Estimated by a model fitted to DFT

* monoclinic HfO2, complex of interstitial N and Cu substituting for Hf at nearest-neighbour separation: estimated HSE06 binding energy associated with Cu_Hf(-1) + N_i(+2) → Cu_Hf–N_i(+1) 2.36 eV
* 4H-SiC, nearest-neighbor pair of substitutional magnesium on the silicon sublattice and aluminum in place of one carbon atom: surrogate HSE06 (remark: shallow levels aren't counted) energy of the +1/0 transition above the valence band top 0.89 eV
* wurtzite GaN, interstitial O and the Be interstitial on neighbouring sites: surrogate HSE06 Fermi-level-dependent binding energy at the valence band's top 0.43 eV
* cubic Y2O3 (space group Ia-3), C substituting for O next to an extra F atom between lattice sites: estimated HSE06 (remark: shallow levels aren't counted) transition level above valence band (0/-1) 3.67 eV